Surrogate-model predictions for possibly hypothetical materials (not calculations).

Calculations on the (211) surface of In4P2Te3 (Imm2) with ML-r²SCAN+rVV10 yield a specific surface energy of 0.58 J/m^2.